Surrogate-model predictions

formula	functional	remark	work of separation [J/m²]
Fm-3m YSe(100) on Pm-3m Ti3AlC(100)	estimated r2SCAN+rVV10	-	2.25
Pm-3m MgAu (110)/P-4m2 Si3Ge (110) [diamond structure (100)] junction	estimated r2SCAN+rVV10	this method failed a lab check: work of separation	1.65